Every entry in this file is a machine-learned estimate of what the listed functional would return, not a calculated or measured result. Some random noise has been added.

Entry for C on Si's site next to P on Ge's site in zinc-blende SiGe (F-43m, an ordered alloy): ML-HSE06 binding energy (positive if they attract) (between neutral defects) = about -0.3 eV.
Our ML-HSE06 estimate of the attachment energy (one extra neutral interstitial joining a neutral cluster, positive if bound) for one iron atom in an interstitial position trapped by a vacancy decorated with three Al on adjacent substitutional sites in Si-I is 2.55 eV.
In the case of TiN(001) on Si$_2$N$_2$O(110) with oxygen at 0.18 monolayer coverage where the two meet (remark: this method failed its lab check), the relaxed work of separation (cost per unit area of detaching the film, with the impurity on the more favourable face) from ML-r²SCAN+rVV10 is 1.6 J/m^2.
The ML-HSE06 result for the binding energy (neutral pair from neutral constituents, positive = bound) of the Se_Ge–Mn_i pair in zinc-blende SiGe (ordered alloy structure) is 0.9 eV.
The ML-r2SCAN data give the separation energy per unit area (after relaxation, impurity kept on the side that minimizes the energy) for Sb(0001)/Nb-terminated NbB$_2$(0001) with chlorine at an areal density of 6.5 nm^-2 between film and substrate (remark: not checked against measurements) as 0.13 J/m^2.
At the ML-r2SCAN level, the relaxed work of adhesion for the Ag(111)/TaN-terminated Ta$_2$N($\bar{1}$2$\bar{1}$1) interface with chlorine at 0.60 monolayer coverage (remark: not checked against measurements) is 0.1 J/m^2.
As for the defect in diamond cubic Si (Fd3̄m) made by adding the hydrogen interstitial to a cluster of four Sn substituted next to a vacancy, the attachment energy (one extra neutral interstitial joining a neutral cluster, positive if bound) with ML-HSE06 comes out at 1.52 eV.
